Properties predicted by machine learning (not simulated directly).

ML-r²SCAN+rVV10 gives bilayer Al2Te2Se (remark: this method failed a lab check) a separation work of 0.23 J/m².
ML-r²SCAN+rVV10 gives double-layer MnTeS₃ (remark: this method failed a lab check) a separation work of 0.34 J/m².
ML-r²SCAN+rVV10 gives double-layer NiPdTe₃ (remark: this method failed a lab check) a separation work of 0.64 J/m².
ML-r²SCAN+rVV10 predicts that double-layer V₂CSe₂ (remark: this method failed a lab check) has a separation work of 0.39 J/m².
ML-r²SCAN+rVV10 gives double-layer ThS₂ (remark: this method failed a lab check) a separation work of 0.35 J/m².
ML-r²SCAN+rVV10 predicts that double-layer TaCoTe₃ (remark: this method failed a lab check) has a separation work of 0.34 J/m².
ML-r²SCAN+rVV10 predicts that double-layer Sr₂CoO₂Br₂ (remark: this method failed a lab check) has a separation work of 0.33 J/m².
ML-r²SCAN+rVV10 gives bilayer Zr2VSe2 (remark: this method failed a lab check) a separation work of 0.42 J/m².
ML-r²SCAN+rVV10 predicts that double-layer VBr₂ (remark: this method failed a lab check) has a separation work of 0.21 J/m².
ML-r²SCAN+rVV10 gives bilayer TaPtTe3 (remark: this method failed a lab check) a separation work of 0.36 J/m².
ML-r²SCAN+rVV10 gives bilayer ZnCo2S4 (group 160) (remark: this method failed a lab check) a separation work of 0.46 J/m².
ML-r²SCAN+rVV10 gives double-layer ScPSe₄ (remark: this method failed a lab check) a separation work of 0.25 J/m².